Estimated by a model fitted to DFT

According to estimated r²SCAN+rVV10, the Pt3Si (110)/NbGe2 (10-10) interface has a work of separation of 3.21 J/m².

According to estimated r²SCAN+rVV10, the YSi (001)/Al (111) interface has a work of separation of 1.74 J/m².

At the estimated r²SCAN+rVV10 level, the LiC (101)/Na2S (111) interface shows a work of separation of 0.37 J/m².

At the estimated r²SCAN+rVV10 level, the LaCuOSe (100)/PbSe (110) interface shows a work of separation of 0.74 J/m².

At the estimated r²SCAN+rVV10 level, the Hf (10-11)/Li2O (111) interface (remark: this method failed a lab check: work of separation) shows a work of separation of 1.24 J/m².

At the estimated r²SCAN+rVV10 level, the TaP (001)/HfSe2 (0001) interface (remark: this method failed a lab check: work of separation) shows a work of separation of 2.02 J/m².

According to estimated r²SCAN+rVV10, the Sr (001)/ZnTiO3 (10−14) (ilmenite type) interface (remark: this method failed a lab check: a work of adhesion's change between two substrates) has a work of separation of 1.49 J/m².

At the estimated r²SCAN+rVV10 level, Pm-3m ScPt(110) on P4132 Ta3Al2C(110) shows a work of separation of 3.31 J/m².

According to estimated r²SCAN+rVV10, the Zr5Si3 (10-10)/Nb3B2 (110) interface has a work of separation of 4.95 J/m².

According to estimated r²SCAN+rVV10, Pnnm InS(100) on I-42d AgAlTe2(101) has a work of separation of 0.22 J/m².

According to estimated r²SCAN+rVV10, the Cu2ZnGeS4 (110)/CaCN2 (01-12) interface has a work of separation of 0.63 J/m².

At the estimated r²SCAN+rVV10 level, the TaB2 (10-12)/AuZn (100) interface shows a work of separation of 3.58 J/m².

At the estimated r²SCAN+rVV10 level, the Ta3AlC2 (0001)/VRh3 (110) interface shows a work of separation of 5.7 J/m².

At the estimated r²SCAN+rVV10 level, the V2GaC (0001)/TaGe2 (0001) interface shows a work of separation of 5.41 J/m².

At the estimated r²SCAN+rVV10 level, the Pt2B (0001)/ZrTe (11-20) interface shows a work of separation of 2.66 J/m².

According to estimated r²SCAN+rVV10, P63/mmc V2AlC(10-10) on P63/mmc Hf(0001) has a work of separation of 3.02 J/m².

According to estimated r²SCAN+rVV10, Pm-3m AuZn(100) on Fdd2 Sr3P4(110) (remark: this method failed a lab check: work of separation) has a work of separation of 1.39 J/m².

At the estimated r²SCAN+rVV10 level, P63/mmc NiSb(10-10) on P63/m Nb3Te4(10-10) shows a work of separation of 1.02 J/m².

At the estimated r²SCAN+rVV10 level, I-42d CuAlS2(110) on Cmcm DyCl3(021) shows a work of separation of 0.4 J/m².

According to estimated r²SCAN+rVV10, Fm-3m PbTe(100) on P43212 ZnP2(001) has a work of separation of 0.42 J/m².

At the estimated r²SCAN+rVV10 level, I41md TaP(101) on P4/mmm Ba2Nb5O9(001) shows a work of separation of 1.79 J/m².

At the estimated r²SCAN+rVV10 level, Pnma NiGe(101) on R-3m PtCoO2(01-12) shows a work of separation of 2.33 J/m².

According to estimated r²SCAN+rVV10, the YSi (111)/Ba2Nb5O9 (001) interface has a work of separation of 1.24 J/m².

According to estimated r²SCAN+rVV10, the Ba2ZrS4 (001)/CsCuO (100) interface has a work of separation of 0.57 J/m².